Surrogate-model predictions for materials that may not exist (not calculations).

trigonal MgCa7O8 in P3m1, No. 156; ML-r²SCAN; r2SCAN-BTE orientationally averaged lattice thermal conductivity at room temperature in the isotopically pure limit 10 W m⁻¹ K⁻¹
triclinic MnTaO3F in P-1, No. 2, at a temperature of 300 K; ML-r2SCAN+U; κL (isotopically pure) 4 W m⁻¹ K⁻¹
rhombohedral Li6Mo9Se8S4 in R-3, No. 148, at a temperature of 300 K; ML-r²SCAN; κL (isotopically pure) 1.8 W m⁻¹ K⁻¹
tetragonal Sr2LiTaGa2O8 in I-4, No. 82, temperature: 300; ML-r²SCAN; r2SCAN-BTE orientationally averaged lattice thermal conductivity at room temperature in the isotopically pure limit 2.1 W m⁻¹ K⁻¹
ThGa2LaTe4 in P3m1, temperature: 300; ML-r2SCAN+rVV10; r2SCAN-BTE orientationally averaged lattice thermal conductivity at room temperature in the isotopically pure limit 2.0 W m⁻¹ K⁻¹
cubic Tb2MgS4 in Fd-3m, No. 227, at a temperature of 300 K; ML-r²SCAN; κL (isotopically pure) 7 W m⁻¹ K⁻¹
monoclinic AgAsO3 in C2/c, No. 15, at a temperature of 300 K; ML-r²SCAN; κL (isotopically pure) 0.9 W m⁻¹ K⁻¹
orthorhombic Be6Mn(CN2)2N3 in P21212, No. 18, at a temperature of 300 K; ML-r²SCAN; κL (isotopically pure) 28 W m⁻¹ K⁻¹
orthorhombic dibarium pyrophosphate (Ba2P2O7) in Imma, No. 74, at a temperature of 300 K; ML-r²SCAN; κL (isotopically pure) 1.2 W m⁻¹ K⁻¹
orthorhombic MgInGaO4 in C222, No. 21, at a temperature of 300 K; ML-r2SCAN+U; κL (isotopically pure) 20 W m⁻¹ K⁻¹
double perovskite La2MnTiO6, at a temperature of 300 K; ML-r2SCAN+U; κL (isotopically pure) 3 W m⁻¹ K⁻¹
monoclinic Rb4Be3Zn3Si2Se12 in C2/c, No. 15, temperature: 300; ML-r²SCAN; r2SCAN-BTE orientationally averaged lattice thermal conductivity at room temperature in the isotopically pure limit 0.7 W m⁻¹ K⁻¹